| compound | symmetry | case | theory | result |
|---|---|---|---|---|
| Na₂Zr₆Nb₄GeN₁₁(0001) surface | P6₃/mmc | - | ML-RPBE | ΔE_CO* (RPBE) -0.5 eV |
| Ru3H | P-3m1 | (0001) surface | an ML model of the study of adsorption in HSE06+D4 (starting from r2SCAN's structures) | energy of adsorption of hydrogen from D4-corrected HSE06 -0.7 eV |
| Cu3CrO6 | R3 | (02-21) surface | an ML model of the study of adsorption in HSE06+D4 (starting from r2SCAN's structures) | HSE06-D4 adsorption energy of OH 1.1 eV |
| SiSc₃N₄(100) surface | I4/mmm | - | ML-r2SCAN meta-GGA | F adsorption energy (r2SCAN) -2.3 eV |
| ScGaNb₂C₃N(001) surface | P2₁/m | - | ML-RPBE | hydrogen adsorption energy calculated with the RPBE functional -0.2 eV |
| Pt₃Ga(310) surface | Pm-3m | - | ML-r2SCAN meta-GGA | H adsorption energy (r2SCAN) -0.6 eV |
| ScRh₂(010) surface | Immm | - | ML-RPBE | carbon adsorption energy calculated with the RPBE functional 1.5 eV |
| Sn₇Ge₈Te₉(001) surface | P2₁2₁2₁ | - | ML-RPBE | ΔE_CO* (RPBE) -0.1 eV |
| V2CoOs | Fm-3m | (110) surface | ML-RPBE | hydrogen adsorption energy calculated with the RPBE functional -0.7 eV |
| Zr₂IrGe₂(20-1) surface | C2/m | - | ML-RPBE | ΔE_CO* (RPBE) -1.4 eV |
| LaNi2Zn2 | I4/mmm | (110) surface | ML-RPBE | ΔE_CH₃* (RPBE) 0.6 eV |
| CeZr₄N₄(121) surface | I4/m | - | ML-RPBE | hydrogen adsorption energy calculated with the RPBE functional -0.6 eV |